# Learned estimates of DFT results for possibly hypothetical materials

We ran ML-r2SCAN on the (001) surface plane of La2 O7 Si2 (P2₁/c) (from the bulk band edges) and found that its conduction band minimum below the vacuum level is 1.5 eV.
We ran ML-r2SCAN on Mg1 Na2 S6 Sn2 (P3₂) and found that its refractive index anisotropy (Δn) is 0.13.
When Br6 Cr2 Cs1 (P3̄1m) is calculated with ML-r2SCAN+U+rVV10, the spin polarization ratio at the Fermi level is 100 %.
We ran ML-r2SCAN+rVV10 on CsSnS4 (P21/c) and found that its energy spacing of the two uppermost valence bands is 0.00 eV.